PbNi₂N₂ [C2/m, No. 12] was studied in ML-DFT (r2SCAN), where its reflectance (450 nm) equals 39.4 %.

Y₅CoSnGe₆Pt₄ [Pmmm, No. 47] was studied in ML-DFT (r2SCAN), where its reflectance (450 nm) equals 46.1 %.

Sr₆La₂ScHg₄Ge₄Pt₃ [P4̄m2, No. 115] was studied in ML-DFT (r2SCAN), where its reflectance (450 nm) equals 44.8 %.

Mn2Al4Ni5Sb4Pt5 [P3m1] was studied in ML-DFT (r2SCAN), where its reflectance (450 nm) equals 46.6 %.

Within ML-DFT (r2SCAN), Nb3Sn2C2 [R-3m] is found to have a reflectance (450 nm) of 50.1 %.

Cu₂SiPd₃Pt₅Au₁₀ [R3m, No. 160] was studied in ML-DFT (r2SCAN), where its reflectance (450 nm) equals 53.4 %.

Sc₂TiAg₉ [P4/mmm, No. 123] was studied in ML-DFT (r2SCAN), where its reflectance (450 nm) equals 45.6 %.

LuAl₃ [Pm3̄m, No. 221] was studied in ML-DFT (r2SCAN), where its reflectance (450 nm) equals 65.5 %.

Within ML-DFT (r2SCAN), Sc₂MnFe₄Ge₄Ru₂Pt₈ [P4mm, No. 99] is found to have a reflectance (450 nm) of 53.0 %.

Within ML-DFT (r2SCAN), Sc₂Pd₃ [I4/mmm, No. 139] is found to have a reflectance (450 nm) of 35.2 %.

Within ML-DFT (r2SCAN), Sb₂Al₃ [P4/m, No. 83] is found to have a reflectance (450 nm) of 58.8 %.

Ba₃Ni₆P₂Pt [P4, No. 75] was studied in ML-DFT (r2SCAN), where its reflectance (450 nm) equals 42.5 %.